Estimates, from a fitted model

For each compound: ML-estimated enthalpy of formation [eV/at.]; ML-estimated thermal conductivity [W/(m K)]; ML-estimated melting point [K]
Mg2Ru: -0.10, 21.3, 1200
Pnma Se<sub>0.7</sub>BiIS<sub>0.3</sub>: -0.37, 0.59, 800
Gd<sub>0.25</sub>Lu<sub>0.75</sub>CoO<sub>2.968</sub>: -2.6, 3.61, 2000
O<sub>10</sub>PPrSi<sub>3</sub>: -3.2, 2.55, 1600
P6<sub>3</sub>/mcm Ce<sub>5</sub>Sb<sub>3</sub>: -1.1, 1.57, 2000
Ni<sub>7</sub>RhSi<sub>8</sub>: -0.49, 32.7, 1300
Ag2TiF6: -2.5, 0.78, 720
BaIr<sub>3</sub>O<sub>9</sub>Rb<sub>4</sub>: -1.5, 1.42, 1300
BrCsITl: -1.3, 0.303, 720
CeCs<sub>2</sub>I<sub>9</sub>NaY: -1.7, 0.386, 870
WSe4Pt: -0.41, 4.17, 1200
HfAl<sub>1.93</sub>Zn<sub>1.07</sub>: -0.44, 62, 1600
La<sub>6</sub>NdO<sub>11</sub>Rb: -3.6, 1.37, 2200
O<sub>5</sub>TiW: -2.6, 3.05, 1500
CoIrMn<sub>2</sub>: -0.21, 37.6, 1800
Au3Pt2: 0.02, 134, 1500
Cl<sub>5</sub>O<sub>3</sub>: -0.02, 1.78, 210
Ru<sub>3</sub>Sb: -0.01, 17.0, 1800
Cs2NaHoCl6: -2.5, 0.77, 1100
Na4N6: -0.07, 4.25, 640
ScPt2: -1.0, 13.3, 2100
As<sub>3</sub>F<sub>5</sub>O<sub>2</sub>: -1.9, 1.45, 380
AuRu: 0.27, 44.0, 1600
HReO4: -1.4, 2.61, 510
Cs<sub>2</sub>O<sub>5</sub>: -0.8, 0.82, 640
S<sub>4</sub>SiZr: -1.3, 2.85, 1500
CrEuS<sub>4</sub>: -1.3, 2.20, 1400
ErMo<sub>3</sub>: -0.01, 41.9, 2100
Tl<sub>2</sub>Yb<sub>3</sub>: -0.45, 6.0, 1200
O<sub>8</sub>Sb<sub>2</sub>SrTc: -1.9, 1.85, 1200
Mn3In4Ge6Te2O24: -1.8, 2.42, 1400
B<sub>5</sub>Ni<sub>3</sub>Pt<sub>4</sub>: -0.27, 14.0, 1300